The (0001) surface of Ca2YN2 (R-3m) was studied in ML-DFT-r2SCAN, where its electron work function equals 3.67 eV.

H₃₁C₂₀N₄ClO₉ (P1) was studied in ML-DFT-HSE06, where its estimated band-gap energy equals 3.82 eV.